Surrogate-model predictions

| formula | symmetry | system | theory | remark | result |
|---|---|---|---|---|---|
| wurtzite AlN | - | O substituting for N with Se on the N sublattice as its nearest neighbour | surrogate HSE06 | - | complex binding energy with E_F at the valence band's top -0.49 eV |
| Al2O3 | - | interstitial W atoms with charge +6, corundum | ML-r2SCAN | - | migration barrier 4.76 eV |
| diamond | - | complex of the Pd_C substitutional defect and one Cl atom in an interstitial position at nearest-neighbour separation | ML-estimated HSE06 | shallow levels aren't counted | thermodynamic charge transition level (-1/-2) from the valence band 5.24 eV |
| HfZrO4 | Pc | V_O defect with Re on the Zr sublattice as its nearest neighbour, an ordered alloy | ML-HSE06 | shallow levels aren't counted | ε(0/-1) referenced to the valence band edge 4.33 eV |
| SiGe, ordered as zinc blende (the real alloy is random) | - | complex of O on the Si site and interstitial Cu | ML-HSE06 | - | binding energy with the Fermi level at the valence band's top 0.28 eV |
| tetragonal SrTiO3 | - | nearest-neighbour configuration of substitutional Fe on the Ti site and P substituting for O | surrogate HSE06 | - | fixed-charge binding energy (q = +7) 0.8 eV |
| zinc-blende GaAs | - | Ta on Ga's site next to interstitial H | ML-predicted HSE06 | shallow levels aren't counted | thermodynamic charge transition level (+3/+1) from the valence band 0.02 eV |
| BN | F-43m | interstitial Cu next to interstitial vanadium (V, which isn't a vacancy) | ML-predicted HSE06 | shallow levels aren't counted | transition level below conduction band (+4/+3) 5.31 eV |
| α-quartz SiO2 | - | Al_Si-O_i pair | estimated HSE06 | shallow levels aren't counted | ε(0/-1) referenced to the valence band edge 2.78 eV |
| wurtzite ZnO | - | As_Zn-V_Zn complex | ML-estimated HSE06 | - | binding energy (positive if they attract) (As_Zn(+3) + v_Zn(-1) → As_Zn–v_Zn(+2)) 2.17 eV |
| monoclinic HfO2 | P21/c | complex of interstitial Hf and the vanadium interstitial | ML-predicted HSE06 | shallow levels aren't counted | double donor level (+/2+) above E_v 4.15 eV |
| α-quartz GeO2 | - | sulfur in place of one oxygen atom next to a Ge_i interstitial | estimated HSE06 | shallow levels aren't counted | ε(+3/+2) − E_V 0.53 eV |
| B3 AlAs | - | nearest-neighbour configuration of Ti at a site normally held by Al and a vacancy left by a missing Al atom | surrogate HSE06 | - | binding energy (positive if they attract) (Ti_Al(+1) + v_Al(-1) → Ti_Al–v_Al(0)) 0.67 eV |
| anatase TiO2 | I41/amd | P-on-O substitution and one Ge atom in place of a host Ti atom on neighbouring sites | surrogate HSE06 | - | pair binding energy (Ge_Ti(0) + P_O(-1) → Ge_Ti–P_O(-1)) 0.43 eV |
| bulk 2H-MoS2 | - | nearest-neighbour pair of one Ga atom in place of a host Mo atom and one Nb atom in place of a host Mo atom | estimated HSE06 | shallow levels aren't counted | -1/-2 thermodynamic level below the CBM 0.79 eV |
| hexagonal La2O3 | - | C replacing a La atom paired with Sr on the La site | ML-HSE06 | - | energy gain upon C_La(-3) + Sr_La(-1) → C_La–Sr_La(-4) -0.05 eV |
| baddeleyite (ZrO2) | - | complex of Ba at a Zr site and Nb at a Zr site | estimated HSE06 | - | pair binding energy (Ba_Zr(-2) + Nb_Zr(0) → Ba_Zr–Nb_Zr(-2)) 0.2 eV |
| GaSb | F-43m | interstitial Ru atom in the +2 charge state, zinc-blende | estimated HSE06 | - | migration barrier 1.12 eV |
| zircon, ZrSiO4 | - | Pd_int in charge state 0 | ML-estimated r2SCAN | - | hopping barrier for long-range diffusion 0.15 eV |
| CdTe | F-43m | Ta migration by the interstitial mechanism, zinc-blende, charge +3 | ML-HSE06 | - | migration energy 1.38 eV |
| 4H-SiC | P63mc | H interstitial paired with one Bi atom in place of a host C atom at nearest-neighbour distance | ML-predicted HSE06 | - | binding energy (positive if they attract) (between neutral defects) 2.63 eV |
| 2H-WS2 | - | N on S's site next to Sc on W's site | surrogate HSE06 | shallow levels aren't counted | charge transition level (-2/-3) below the conduction band minimum 0.2 eV |
| silicon | - | Bi_Si-Co_i complex | surrogate HSE06 | shallow levels aren't counted | ε(+2/+1) − E_V 0.71 eV |
| SnO2 | P42/mnm | diffusing Cr interstitials in the +1 charge state, rutile | estimated r2SCAN | - | migration energy 0.34 eV |
| β-gallium sesquioxide | - | O vacancy defect complexed with an interstitial vanadium atom | estimated hybrid DFT (HSE06) | shallow levels aren't counted | (4+/5+) CTL above the VBM 1.42 eV |
| 2H-WSe2 | - | substitutional As on the Se site and the Ga_W substitutional defect on neighbouring sites | ML-HSE06 | shallow levels aren't counted | ε(+1/0) measured down from the conduction band edge 1.45 eV |
| germanium | - | Li interstitial directly beside the S_Ge substitutional defect | ML-HSE06 | - | binding energy of the pair in charge state -1 0.65 eV |
| cubic Y2O3 | - | Ga-on-Y substitution directly beside one Sr atom in place of a host Y atom | estimated HSE06 | - | reaction energy gain for Ga_Y(+1) + Sr_Y(0) → Ga_Y–Sr_Y(+1) 0.81 eV |
| Sc2O3 | - | Br_int with charge +1, bixbyite | estimated r2SCAN | - | energy barrier for diffusion (excluding formation) 1.57 eV |
| rhombohedral LaAlO3 | - | Be_Al substitution next to nitrogen at an oxygen site | estimated HSE06 | - | binding energy for Be_Al(+2) + N_O(+4) → Be_Al–N_O(+6) 1.56 eV |
| wurtzite BeO | - | carbon in place of one oxygen atom paired with a nitrogen interstitial | surrogate HSE06 | - | stabilization energy of the pair in C_O(+1) + N_i(+1) → C_O–N_i(+2) 4.31 eV |
| bixbyite In2O3 | Ia-3 | Zr on the In site next to a Mn_i interstitial | ML-predicted HSE06 | - | binding energy (positive if they attract) (Fermi level at mid-gap) -0.72 eV |